ML-DFT (r2SCAN) predicts that La9Si2Sn3 [P-3m1, #164] has a K0 of 46.3 GPa.
ML-DFT (r2SCAN) predicts that a (100)-oriented SrTiGe2O7 surface [C2, #5] (from the bulk band edges) has an ionization potential (IP) of 8.06 eV.
ML-DFT (r2SCAN) gives a (10-10)-oriented PdGa2 surface [P6/mmm, #191] an electron work function of 4.33 eV.
ML-DFT (r2SCAN) gives the interface between FeW and a-HfO2, with 2 O/nm² at the interface (remark: a learned potential made the glass; this method failed a lab check) a Φm,eff of 4.24 eV.